| Formula | Space group | System | Method | Remark | Transition level above valence band (+1/0) [eV] |
|---|---|---|---|---|---|
| LaCuS2 | P21/c | Mg on Cu's site | ML-r²SCAN with HSE06 band edges | further charges may be stable | 2.19 |
| BaGeS₄Si | No. 11 | substitutional Sb on the Ge site | ML-DFT-HSE06 | further charges may be stable | 2.19 |
| boron carbide | No. 166 | substitutional N on the C site | ML-r²SCAN with HSE06 band edges | further charges may be stable | 1.53 |
| polonium dioxide | No. 225 | substitutional Ta on the Po site | ML-DFT-HSE06 | further charges may be stable | 2.59 |